Note: every value here is a machine-learned estimate of the named method's result; none was calculated or measured. Some random noise has been added.

The work of separation after relaxation for an interface holding 1/2 ML of Al between Cu(111) and corundum-type Al2O3(11-20) (remark: not checked against measurements), according to estimated r2SCAN, is 1.19 J/m².
Based on estimated r2SCAN+rVV10, the work of separation for Nb(110)/rutile-type SnO2(100) with S at 0.17 monolayer coverage between film and substrate (remark: this method failed a lab check: a work of adhesion's change between two substrates) is estimated at 3.4 J/m².
The relaxed work of separation (cost per unit area of detaching the film, with the impurity on the more favourable face) that estimated r2SCAN assigns to Ru(0001) on tugarinovite-type MoO2(100) with C at 1/4 monolayer coverage between them (remark: not checked against measurements) is 1.02 J/m2.
According to estimated r2SCAN, the relaxed film-substrate work of separation for the Cu(001)/NiSi(011) (MnP structure) interface with O at 3.8 atoms per nm² (remark: not checked against measurements) equals 1.9 J/m2.
Question: For a film of Mo(110) on rock salt-type NbC(001) with 11.0 F atoms per square nanometre at the interface (remark: not checked against measurements), what is the relaxed separation work in estimated r2SCAN? Answer: 0.7 J/m².
When an interface holding F impurities at 2.7e14 cm⁻² between In(101) and ZrO2(111) (baddeleyite structure) (remark: this method failed a lab check: a work of adhesion's change between two substrates) is treated with estimated r2SCAN+rVV10, the work of adhesion (energy per area to part the interface into relaxed surfaces, leaving the impurity where the energy is lower) is about 1.2 J/m².
The value we adopt for the estimated r2SCAN work of separation (relaxed separated slabs minus the joined interface, per unit area, with the impurity on its preferred side) of the Nb(110)/GaN(10-10) (wurtzite structure) stack with 11.4 Mg atoms per square nanometre between the layers (remark: not checked against measurements) is 1.9 J/m².
For Pd(111) on ZnO(10-10) (wurtzite structure) with N at a coverage of 0.73 ML where the two meet (remark: not checked against measurements), we find the estimated r2SCAN work of separation (relaxed separated slabs minus the joined interface, per unit area, with the impurity on its preferred side) to be 0.04 J/m2.
Here the relaxed separation work for Ag(111) on C-ended WC(0001) (tungsten carbide structure) with 11.7 atoms/nm² of S trapped beneath the film (remark: this method has passed no lab check, and failed one on pairs that react) is given by estimated r2SCAN+rVV10 as 0.54 J/m².
